Surrogate-model predictions.

crystal & functional & remark & result \\
\hline
GaN/In0.125Al0.875N on Al0.125Ga0.875N(0001) & ML-HSE06 + SOC & this method failed a lab check & valence-band offset (GaN minus In$_{0.125}$Al$_{0.875}$N) 0.5 eV \\
In$_{0.6875}$Ga$_{0.3125}$As$_{0.5625}$P$_{0.4375}$/In$_{0.125}$Al$_{0.875}$As$_{0.125}$P$_{0.875}$ heterojunction, coherently strained to (110)-oriented GaP & ML-HSE06 + SOC & this method failed a lab check & valence-band offset (In$_{0.6875}$Ga$_{0.3125}$As$_{0.5625}$P$_{0.4375}$ minus In$_{0.125}$Al$_{0.875}$As$_{0.125}$P$_{0.875}$) 1.1 eV \\
In0.875Ga0.125P/InAs0.1875P0.8125 on GaSb(001) & ML-HSE06 + SOC & this method failed a lab check & valence-band offset (In$_{0.875}$Ga$_{0.125}$P minus InAs$_{0.1875}$P$_{0.8125}$) 0.0 eV \\
GaAs$_{1-x}$P$_x$ (x = 0.6875)/In$_{0.4375}$Ga$_{0.5625}$As$_{0.875}$P$_{0.125}$ heterojunction, coherently strained to (001)-oriented GaAs & ML-HSE06 + SOC & this method failed a lab check & valence-band offset (GaAs$_{0.3125}$P$_{0.6875}$ minus In$_{0.4375}$Ga$_{0.5625}$As$_{0.875}$P$_{0.125}$) -0.3 eV \\
In$_x$Ga$_{1-x}$As (x = 0.0625)/Al$_{0.4375}$Ga$_{0.5625}$As$_{0.4375}$P$_{0.5625}$ heterojunction, coherently strained to (110)-oriented GaAs & ML-HSE06 + SOC & this method failed a lab check & valence-band offset (In$_{0.0625}$Ga$_{0.9375}$As minus Al$_{0.4375}$Ga$_{0.5625}$As$_{0.4375}$P$_{0.5625}$) 0.5 eV \\
Si/In0.0625Al0.9375P on Ge(001) & ML-HSE06 + SOC & this method failed a lab check & valence-band offset (Si minus In$_{0.0625}$Al$_{0.9375}$P) 0.7 eV \\
Si0.375Ge0.625/In0.3125Al0.6875As on Si0.5Ge0.5(001) & ML-HSE06 + SOC & this method failed a lab check & valence-band offset (Si$_{0.375}$Ge$_{0.625}$ minus In$_{0.3125}$Al$_{0.6875}$As) 0.4 eV \\
MgS$_{1-x}$Te$_x$ (x = 0.25)/GaAs heterojunction, coherently strained to (001)-oriented GaAs & ML-HSE06 + SOC & this method failed a lab check & valence-band offset (MgS$_{0.75}$Te$_{0.25}$ minus GaAs) -1.1 eV \\
Cd$_{0.8125}$Mg$_{0.1875}$S$_{0.8125}$Te$_{0.1875}$/In$_x$Al$_{1-x}$As (x = 0.0625) heterojunction, coherently strained to (110)-oriented In$_{0.625}$Ga$_{0.375}$As$_{0.4375}$P$_{0.5625}$ & ML-HSE06 + SOC & this method failed a lab check & valence-band offset (Cd$_{0.8125}$Mg$_{0.1875}$S$_{0.8125}$Te$_{0.1875}$ minus In$_{0.0625}$Al$_{0.9375}$As) -0.6 eV \\
AlAs/Al0.125Ga0.875P on In0.3125Al0.6875P(001) & ML-HSE06 + SOC & this method failed a lab check & valence-band offset (AlAs minus Al$_{0.125}$Ga$_{0.875}$P) -0.1 eV \\
Si0.75Ge0.125Sn0.125/Si0.65625Ge0.25Sn0.09375 on Si0.3125Ge0.6875(001) & ML-HSE06 + SOC & this method failed a lab check & valence-band offset (Si$_{0.75}$Ge$_{0.125}$Sn$_{0.125}$ minus Si$_{0.65625}$Ge$_{0.25}$Sn$_{0.09375}$) 0.0 eV \\
In0.875Ga0.125As/InP on InAs(001) & ML-HSE06 + SOC & this method failed a lab check & valence-band offset (In$_{0.875}$Ga$_{0.125}$As minus InP) 0.3 eV \\
Zn$_x$Mg$_{1-x}$Se (x = 0.3125)/In$_{0.25}$Al$_{0.75}$As$_{0.75}$Sb$_{0.25}$ heterojunction, coherently strained to (001)-oriented GaAs$_{0.3125}$Sb$_{0.6875}$ & ML-HSE06 + SOC & this method failed a lab check & valence-band offset (Zn$_{0.3125}$Mg$_{0.6875}$Se minus In$_{0.25}$Al$_{0.75}$As$_{0.75}$Sb$_{0.25}$) -1.5 eV \\
Si$_{1-x}$Ge$_x$ (x = 0.75)/ZnSe heterojunction, coherently strained to (110)-oriented Si$_{0.25}$Ge$_{0.75}$ & ML-HSE06 + SOC & this method failed a lab check & valence-band offset (Si$_{0.25}$Ge$_{0.75}$ minus ZnSe) 1.4 eV \\
In$_x$Ga$_{1-x}$Sb (x = 0.375)/In$_{0.25}$Al$_{0.75}$As$_{0.375}$P$_{0.625}$ heterojunction, coherently strained to (001)-oriented AlSb & ML-HSE06 + SOC & this method failed a lab check & valence-band offset (In$_{0.375}$Ga$_{0.625}$Sb minus In$_{0.25}$Al$_{0.75}$As$_{0.375}$P$_{0.625}$) 0.9 eV \\
Sn/AlAs on Si(001) & ML-HSE06 + SOC & this method failed a lab check & valence-band offset (Sn minus AlAs) 1.3 eV \\
Hg$_x$Zn$_{1-x}$Se (x = 0.625)/In$_{0.1875}$Al$_{0.8125}$As$_{0.5}$Sb$_{0.5}$ heterojunction, coherently strained to (001)-oriented GaSb & ML-HSE06 + SOC & this method failed a lab check & valence-band offset (Hg$_{0.625}$Zn$_{0.375}$Se minus In$_{0.1875}$Al$_{0.8125}$As$_{0.5}$Sb$_{0.5}$) -0.4 eV \\
In0.625Al0.375As/InP on InAs(001) & ML-HSE06 + SOC & this method failed a lab check & valence-band offset (In$_{0.625}$Al$_{0.375}$As minus InP) 0.2 eV \\
Al$_x$Ga$_{1-x}$P (x = 0.25)/Al$_{0.1875}$Ga$_{0.8125}$As$_{0.8125}$P$_{0.1875}$ heterojunction, coherently strained to (001)-oriented GaAs & ML-HSE06 + SOC & this method failed a lab check & valence-band offset (Al$_{0.25}$Ga$_{0.75}$P minus Al$_{0.1875}$Ga$_{0.8125}$As$_{0.8125}$P$_{0.1875}$) -0.3 eV \\
In$_x$Al$_{1-x}$As (x = 0.1875)/GaSb$_{1-x}$P$_x$ (x = 0.4375) heterojunction, coherently strained to (001)-oriented InP & ML-HSE06 + SOC & this method failed a lab check & valence-band offset (In$_{0.1875}$Al$_{0.8125}$As minus GaSb$_{0.5625}$P$_{0.4375}$) -0.7 eV \\
GaN/Mg$_x$Zn$_{1-x}$O (x = 0.25) heterojunction, coherently strained to (0001)-oriented ZnO & ML-HSE06 + SOC & this method failed a lab check & valence-band offset (GaN minus Mg$_{0.25}$Zn$_{0.75}$O) 0.2 eV \\
AlP/AlAs$_{1-x}$P$_x$ (x = 0.3125) heterojunction, coherently strained to (001)-oriented Al$_{0.375}$Ga$_{0.625}$Sb & ML-HSE06 + SOC & this method failed a lab check & valence-band offset (AlP minus AlAs$_{0.6875}$P$_{0.3125}$) -0.1 eV \\
Al0.4375Ga0.5625Sb/AlAs0.1875Sb0.8125 on AlSb(110) & ML-HSE06 + SOC & this method failed a lab check & valence-band offset (Al$_{0.4375}$Ga$_{0.5625}$Sb minus AlAs$_{0.1875}$Sb$_{0.8125}$) 0.3 eV \\
In$_{0.5625}$Al$_{0.4375}$As$_{0.875}$P$_{0.125}$/InAs$_{1-x}$P$_x$ (x = 0.75) heterojunction, coherently strained to (001)-oriented InP & ML-HSE06 + SOC & this method failed a lab check & valence-band offset (In$_{0.5625}$Al$_{0.4375}$As$_{0.875}$P$_{0.125}$ minus InAs$_{0.25}$P$_{0.75}$) 0.0 eV \\
In$_x$Al$_{1-x}$P (x = 0.125)/AlAs$_{1-x}$P$_x$ (x = 0.25) heterojunction, coherently strained to (001)-oriented GaAs & ML-HSE06 + SOC & this method failed a lab check & valence-band offset (In$_{0.125}$Al$_{0.875}$P minus AlAs$_{0.75}$P$_{0.25}$) -0.2 eV \\
ZnSe/In$_x$Ga$_{1-x}$As (x = 0.375) heterojunction, coherently strained to (110)-oriented GaAs & ML-HSE06 + SOC & this method failed a lab check & valence-band offset (ZnSe minus In$_{0.375}$Ga$_{0.625}$As) -1.1 eV \\
CdSe$_{1-x}$Te$_x$ (x = 0.8125)/MgTe heterojunction, coherently strained to (001)-oriented MgS & ML-HSE06 + SOC & this method failed a lab check & valence-band offset (CdSe$_{0.1875}$Te$_{0.8125}$ minus MgTe) 0.6 eV \\
Al$_x$Ga$_{1-x}$As (x = 0.25)/Al$_{0.375}$Ga$_{0.625}$As$_{0.625}$P$_{0.375}$ heterojunction, coherently strained to (110)-oriented GaAs & ML-HSE06 + SOC & this method failed a lab check & valence-band offset (Al$_{0.25}$Ga$_{0.75}$As minus Al$_{0.375}$Ga$_{0.625}$As$_{0.625}$P$_{0.375}$) 0.2 eV \\
In$_{0.5625}$Ga$_{0.4375}$As$_{0.1875}$Sb$_{0.8125}$/InP$_{1-x}$Sb$_x$ (x = 0.5) heterojunction, coherently strained to (001)-oriented GaSb & ML-HSE06 + SOC & this method failed a lab check & valence-band offset (In$_{0.5625}$Ga$_{0.4375}$As$_{0.1875}$Sb$_{0.8125}$ minus InP$_{0.5}$Sb$_{0.5}$) 0.4 eV \\
AlAs$_{1-x}$Sb$_x$ (x = 0.125)/In$_{0.8125}$Al$_{0.125}$Ga$_{0.0625}$As heterojunction, coherently strained to (001)-oriented GaAs & ML-HSE06 + SOC & this method failed a lab check & valence-band offset (AlAs$_{0.875}$Sb$_{0.125}$ minus In$_{0.8125}$Al$_{0.125}$Ga$_{0.0625}$As) -0.5 eV \\
In$_x$Ga$_{1-x}$N (x = 0.0625)/In$_{0.3125}$Al$_{0.3125}$Ga$_{0.375}$N heterojunction, coherently strained to (10$\bar{1}$0)-oriented In$_{0.25}$Ga$_{0.75}$N & ML-HSE06 + SOC & this method failed a lab check & valence-band offset (In$_{0.0625}$Ga$_{0.9375}$N minus In$_{0.3125}$Al$_{0.3125}$Ga$_{0.375}$N) 0.1 eV \\
Hg$_{0.125}$Cd$_{0.875}$S$_{0.9375}$Se$_{0.0625}$/ZnSe$_{1-x}$Te$_x$ (x = 0.5625) heterojunction, coherently strained to (001)-oriented MgS$_{0.0625}$Se$_{0.9375}$ & ML-HSE06 + SOC & this method failed a lab check & valence-band offset (Hg$_{0.125}$Cd$_{0.875}$S$_{0.9375}$Se$_{0.0625}$ minus ZnSe$_{0.4375}$Te$_{0.5625}$) -1.0 eV \\